Output of a DFT surrogate for real and hypothetical materials (not first-principles results).

Ba2CoO3 in C2/c was studied in ML-r2SCAN+U and HSE06, where its electronic dielectric constant equals 4.06.
Within ML-HSE06, La2MnZrS6 in P21/c is found to have an electronic dielectric constant of 7.10.